Surrogate-model predictions

According to estimated HSE06, the La_Ga-Ga_i pair in wurtzite GaN has an energy released by the reaction La_Ga(0) + Ga_i(+1) → La_Ga–Ga_i(+1) of 0.46 eV.
According to surrogate HSE06, the +5 state of interstitial As atoms in HfO2 (P21/c) (monoclinic) has a diffusion barrier of 2.83 eV.
According to ML-estimated HSE06, the F-on-O substitution as a nearest neighbour of Ga at an interstitial site in β-Ga2O3 (remark: shallow levels aren't counted) has a ε(+4/+2) measured down from the conduction band edge of 1.14 eV.
According to ML-predicted HSE06, substitutional Lu on the C site in the first coordination shell of Li at an interstitial site in 4H-SiC has a fixed-charge binding energy (q = +3) of 0.1 eV.
At the ML-estimated HSE06 level, Cl on the O site next to Ta substituting for Ge in quartz-type GeO2 (remark: shallow levels aren't counted) shows a transition level for +2/+1 relative to the VBM of 3.92 eV.
According to ML-predicted HSE06, the Fe_Al-Hf_Al complex in α-Al2O3 has a stabilization energy of the pair in Fe_Al(-1) + Hf_Al(+1) → Fe_Al–Hf_Al(0) of 1.01 eV.
At the ML-estimated r2SCAN level, the +1 state of O-site P with an adjacent O vacancy in TiO2 (P42/mnm) (rutile) shows a migration barrier of 1.78 eV.
At the ML-HSE06 level, a single Te atom replacing C as a nearest neighbour of substitutional Si on the C site in diamond shows a binding energy for all-neutral constituents of -0.88 eV.
At the ML-HSE06 level, a Na atom occupying an In site paired with Ti at an In site in bixbyite In2O3 (Ia-3) (remark: shallow levels aren't counted) shows a transition level for +2/+1 relative to the VBM of 0.07 eV.
At the ML-predicted HSE06 level, a nearest-neighbor pair of Li substituting for Zn and F on the S site in zinc-blende ZnS shows a complex binding energy, F_S(+1) + Li_Zn(-1) → F_S–Li_Zn(0) of 1.11 eV.
At the surrogate HSE06 level, the Ti_Si-Zn_Si complex in silicon shows a binding energy (positive if they attract) (Ti_Si(0) + Zn_Si(-1) → Ti_Si–Zn_Si(-1)) of 0.58 eV.
According to surrogate HSE06, the Mn-on-Zr substitution and substitutional Sr on the Zr site side by side in monoclinic ZrO2 (remark: shallow levels aren't counted) has a -2/-3 level, VBM-referenced of 2.39 eV.